{"compound": "orthorhombic Mg₄AgBa", "space_group": "Cmcm", "method": "ML-r2SCAN", "modulus of rigidity (G) [GPa]": 15.7}
{"compound": "La2FeSnO6", "space_group": "R-3", "method": "ML-r2SCAN", "remark": "without LO-TO splitting", "highest optical phonon frequency at Γ [cm⁻¹]": 642}
{"compound": "monolayer h-BN on Y(10-10)", "method": "ML-r²SCAN+rVV10", "unrelaxed work of separation W_sep [J m-2]": 0.82}
{"compound": "FeSnO(BO3)", "space_group": "Cm", "system": "(20-1) surface, from the bulk band edges", "method": "ML-r²SCAN+U", "valence band maximum below the vacuum level [eV]": 5.81}